# Learned estimates of DFT results for possibly hypothetical materials

ML-r²SCAN+rVV10 predicts that Mo3S2 (I4/mmm) has a plasma frequency of 4.65 eV.

ML-DFT (r2SCAN) predicts that Ga3Sc2Si2 (C2/m, monoclinic) has a plasma frequency of 4.58 eV.

ML-r²SCAN+rVV10 predicts that IrSbZn2 (R-3m, rhombohedral) has a plasma frequency of 5.28 eV.

ML-DFT (r2SCAN) predicts that Y5Al5Ga4Sb2 (P-6m2) has a plasma frequency of 3.07 eV.

ML-DFT (r2SCAN) gives Y2Ga3Ir (P63/mmc) a plasma frequency of 2.58 eV.

ML-DFT (r2SCAN) gives CIrTi3 (Imma, orthorhombic) a plasma energy in r2SCAN of 2.93 eV.

ML-DFT (r2SCAN) gives Ga4MgY5 (P4/mmm, tetragonal) a plasma frequency of 2.94 eV.

ML-DFT (r2SCAN) predicts that B6Cu6La2Sr (P321, trigonal) has a plasma frequency of 2.55 eV.

ML-DFT (r2SCAN) gives Ba7Ge12Mg14Pt (R3m, rhombohedral) a plasma frequency of 1.60 eV.

ML-DFT (r2SCAN) predicts that Si5Ta2 (C2/c, monoclinic) has a plasma frequency of 3.28 eV.

ML-DFT (r2SCAN) gives Al5Sc4Ta (P4/mmm, tetragonal) a plasma frequency of 3.27 eV.

ML-r²SCAN+rVV10 predicts that LaOSbSe2 (P4/nmm, tetragonal) has a plasma frequency of 2.77 eV.

ML-DFT (r2SCAN) gives NbTi2Tl (Cmcm, orthorhombic) a plasma frequency of 2.64 eV.

ML-DFT (r2SCAN) gives B9In6Ta4Zn (P3, trigonal) a plasma frequency of 4.13 eV.

ML-DFT (r2SCAN) predicts that AgCuY2 (P4/mmm, tetragonal) has a plasma frequency of 4.96 eV.

ML-DFT (r2SCAN) gives Co2GeMn2Ti2Tl (P-4m2, tetragonal) a plasma frequency of 2.77 eV.

ML-DFT (r2SCAN) gives Sc4Fe2In5 (P2/m) a plasma frequency of 3.64 eV.

ML-DFT (r2SCAN) gives AgTi4Zn3 (P-1, triclinic) a plasma frequency of 2.69 eV.

ML-DFT (r2SCAN) predicts that La4Pt5Si2 (P2/m, monoclinic) has a plasma frequency of 3.02 eV.

ML-DFT (r2SCAN) predicts that Pt5AsSe3 (P21) has a plasma frequency of 2.82 eV.

ML-r²SCAN+rVV10 gives KPr2Te3 (P-3m1, trigonal) a plasma frequency of 2.53 eV.

ML-DFT (r2SCAN) gives NbO12Sc6 (R-3, rhombohedral) a plasma frequency of 0.91 eV.

ML-DFT (r2SCAN) gives Ca5FMn3Ni5OP3 (P2_1/c, monoclinic) a plasma frequency of 1.80 eV.

ML-DFT (r2SCAN) predicts that Cu2SiSn2 (P-3m1, trigonal) has a plasma frequency of 6.70 eV.